Source of all values: a machine-learned model estimating the named method's output, not calculations or measurements. Some random noise has been added.

If you need the binding energy of the added interstitial for Ge containing interstitial O attached to the N2V cluster (remark: all defects neutral), estimated HSE06 gives 2.1 eV.
For substitutional Cu directly beside the Au interstitial in Ge (Fd-3m) (remark: all defects neutral), we find the estimated HSE06 defect-defect binding energy to be 1.6 eV.
What does estimated HSE06 give for the incremental interstitial binding energy of the complex formed when the Au interstitial joins the Al2V complex in Si (Fd-3m) (remark: all defects neutral)? 4.7 eV.
The interstitial-to-cluster binding energy that estimated HSE06 assigns to a single Cr interstitial bound to the B4V complex in germanium (remark: all defects neutral) is 3.74 eV.
With exchange and correlation described by estimated HSE06, the neutral-interstitial binding energy for the vacancy-centred CV cluster in germanium after capturing an interstitial Pt atom is 4.1 eV.
The estimated HSE06 value of the pair binding energy (energy of the isolated neutral defects minus that of the neutral pair) for a pair of adjacent defects in SiGe (F-43m) comprising Zr occupying one Ge site and substitutional Li on the Si site is about 2.5 eV.
The value we adopt for the estimated HSE06 neutral complex binding energy of the 1NN complex of substitutional Ca on the Si site with an interstitial Al atom in SiGe is about 2.79 eV.
[estimated HSE06] The incremental binding energy (separate cluster and interstitial minus the combined complex, all neutral) for the complex formed when one N atom in an interstitial position joins the Bi2V cluster in Ge is 2.2 eV.
System: one Au atom in place of a host Ge atom as a nearest neighbour of Nb occupying one Ge site in germanium; functional: estimated HSE06; neutral-pair binding energy (positive when the pair is more stable than its separate neutral parts): about 1.2 eV.
The total neutral-cluster binding energy that estimated HSE06 assigns to a vacant site bordered by one B and one S in substitutional positions in silicon is 3.14 eV.
The estimated HSE06 interstitial-to-cluster binding energy for the defect in germanium made by adding interstitial Nb to a monovacancy with two Te substituted in its first shell (remark: all defects neutral) is 2.1 eV.
For reference, the estimated HSE06 pair binding energy (energy of the isolated neutral defects minus that of the neutral pair) for the nearest-neighbour configuration of interstitial Ru and an interstitial Sc atom in SiGe is 1.3 eV.
The short answer is that the estimated HSE06 binding energy (separated minus paired, all defects neutral) for the nearest-neighbour configuration of Hf occupying one Si site and vanadium at a site normally held by Ge in SiGe is 1.81 eV.
Method: estimated HSE06; property: neutral-state binding energy; structure: a single Y atom replacing Si and Ga occupying one Si site on neighbouring sites in silicon; value: about 0.9 eV.
Within the estimated HSE06 approximation, the pairwise binding energy for Ni on a host lattice site immediately neighbouring a single Y atom replacing Si in Si (remark: all defects neutral) takes the value about 2.13 eV.
Entry for substitutional W on the Si site with Ru on the Si sublattice as its nearest neighbour in SiGe (remark: all defects neutral): estimated HSE06 defect-defect binding energy = 0.57 eV.
Based on estimated HSE06, the pair binding energy (neutral charge states, negative if unbound) for a complex of Pd substituting for Si and Ga occupying one Si site at nearest-neighbour separation in silicon is estimated at 0.42 eV.
The estimated HSE06 number for the defect-defect binding energy of an extra Sc atom between lattice sites immediately neighbouring the In-on-Si substitution in SiGe (F-43m) (remark: all defects neutral) is 1.7 eV.
